Estimated by a model fitted to DFT

surrogate HSE06 predicts that Fe(i)^+2 in ZrO2 in P21/c (monoclinic) has a diffusion barrier of 3.24 eV.

estimated r2SCAN predicts that interstitial Ta atoms in charge state +4 in β-Ga2O3 has a migration energy of 1.42 eV.